| compound | space group | system | functional | remark | ionization potential (IP) [eV] |
|---|---|---|---|---|---|
| trigonal LiMgMoF6(10-10) | P-31c | from the bulk band edges | ML-HSE | - | 6.45 |
| rhombohedral Bi6GeSe10(0001) | R-3m | from the bulk band edges | ML-r2SCAN+rVV10 | - | 5.71 |
| monoclinic Sn2WO5(012) | P21/c | from the bulk band edges | ML-HSE | - | 6.48 |
| orthorhombic K2Tb6Pu2B2O19(010) | Cmc21 | from the bulk band edges | ML-HSE | 4f levels left out | 5.77 |